Estimates, from a fitted model

# ML-estimated incompressibility [gigapascals]; ML-estimated formation enthalpy [eV/atom]; ML-estimated polycrystalline Young's modulus [GPa]; ML-estimated atomic volume [Å³]
FeAsBr0.01S0.99 = 120, -0.46, 274, 14.52
Y0.926Tm0.096Sc0.8802Ga0.0978O3 = 180, -3.9, 224, 12.25
HfGaRh0.99Pd0.01 = 160, -0.8, 135, 16.54
EuSb1.4P0.6 = 39, -0.9, 61, 28.2
K0.08InCu0.92S2 = 65, -0.63, 64, 21.2
HgS0.2Se0.8 = 55, -0.22, 39.4, 27.3
SbK2 = 16, -0.54, 19.5, 39.4
TiPd8 = 190, -0.30, 174, 14.66
Ca2Si4Rh5 = 150, -1.0, 205, 16.03
NaPtF5 = 23, -1.9, 33.2, 13.85
Mg3Te2S = 46, -1.3, 39.2, 29.0
Zr2Sc2O7 = 180, -3.8, 251, 11.97
Mg0.3Al0.7Ru = 180, -0.43, 233, 13.98
NaAs = 26, -0.40, 33.7, 24.3
CuCrFe0.2Sr0.8Al = 60, -0.10, 79, 19.73
Cl2S2Se (R-3m, #166) = 12, -0.25, 15.7, 26.8
NaEuF4 = 66, -3.8, 79, 13.49
Bi2Se2.94S0.06 = 40, -0.28, 48.0, 28.2
ZrMoMn = 170, -0.16, 162, 16.68
PrAs3O9 = 80, -2.0, 102, 13.37
Dy2(GeO3)3 = 130, -2.7, 154, 12.92
Sc6Ir7Tl16 = 100, -0.32, 88, 20.7
Co1.8Sn0.92Pb0.08 = 160, -0.02, 173, 14.10
GdAl3Sn3 = 59, -0.32, 81, 24.9